compound  space group  system  functional  remark  result
KSbTe2  No. 166  -  ML-HSE  -  predicted band gap 1.3 eV
ordered Ca2FeW0.2Mo0.8O6  No. 2  -  ML-r2SCAN+U  -  formation energy -2.6 eV per atom
ZnP2O6  Pbcn  -  ML-r²SCAN  -  mean lattice thermal conductivity with one isotope of each element at 300 K by the Boltzmann equation in r2SCAN 3.2 W/(m K)
NbN (100) contact to SnO monolayer  -  -  ML-r2SCAN+rVV10 with HSE06 band edges  this method failed a lab check  electron barrier 1.4 eV
Ti2GeO6  P-1  -  ML-r²SCAN  -  mean linear thermal expansion at 300 K 5 ppm/K
a-Si0.72Ca0.28O1.047N0.449  -  -  ML-r²SCAN  a learned potential made the glass  static dielectric constant 8
RuAl (110) contact to MoSi2N4 monolayer  -  -  ML-r2SCAN+rVV10 with HSE06 band edges  this method failed a lab check  electron barrier 0.6 eV
Al3Te11Ru3  No. 205  -  ML-r2SCAN, quasi-harmonic to first order  -  mean linear thermal expansion at 300 K by r2SCAN 9 10⁻⁶/K
Sr3Al2P4  C2/c  -  ML-HSE  -  electronic permittivity 7.1
4H-SiC covered by amorphous Zr0.2Ti0.8O2  -  -  ML-r2SCAN with hybrid band edges  a learned potential made the glass; this method failed a lab check  electron barrier -0.4 eV
R-3c LaAlO3(11-20) on P3221 SiO2(10-10)  -  -  ML-r2SCAN+rVV10 with HSE06 band edges  -  valence offset (film less substrate) 1.7 eV
I41/amd TbPO4(110) on I-42d CuAlTe2(001)  -  -  ML-r2SCAN+rVV10 with HSE06 band edges  4f levels left out  valence offset (film less substrate) -3.0 eV
Be2Zn9Co2S14  No. 15  (110)-oriented surface  ML-r²SCAN  -  ionization potential 6.0 eV
KLi6UO6  R-3m  at 300 K  ML-r²SCAN  -  isotopically pure lattice thermal conductivity 8 W/(m K)
chromic arsenate  No. 62  (010)-oriented surface  ML-r2SCAN+U+rVV10  -  ionization potential 6.9 eV
Ba2SiSe4  No. 14  -  ML-r²SCAN  -  mean linear thermal expansion at 300 K 19 ppm/K
Rb3VSe(CSe3)(Se2)2  No. 8  -  ML-r²SCAN  -  static dielectric constant 8
body-centered tetragonal indium metal  -  dilute solid solution of niobium  ML-r²SCAN  -  heat of solution from its element 1.2 eV
Hf2In3  No. 164  (01-11)-oriented surface  ML-r²SCAN  -  work function 4.2 eV
interface between Zn (0001) and SrO (001)  -  -  ML-r2SCAN+rVV10  this method failed a lab check  work of separation 0.8 J/m²
KSb0.25Nb0.75O3/PbHfO3 heterojunction (substrate: KNb0.75Sb0.25O3(001))  -  -  an ML model of a dielectric-dependent hybrid + spin-orbit coupling  this method failed a lab check  hole barrier from the first layer into the second -0.9 eV
K2GdYS4  No. 164  -  ML-HSE  -  predicted band gap 3.3 eV
Y5Co2Ge5Ir3  No. 31  -  ML-r²SCAN  -  plasma frequency 2.1 eV
Ni2PdGe  Pmc21  -  ML-r²SCAN  -  formation energy -0.3 eV per atom